Surrogate-model predictions for real and hypothetical materials (not simulated directly):

According to ML-DFT (r2SCAN), HfZrAl16Fe4Co4 in P4/nmm has a bulk modulus of 140 GPa.